Formula & Symmetry & Theory & C11 [GPa] \\
\hline
Ge2InPt & No. 63 & ML-r²SCAN & 152 \\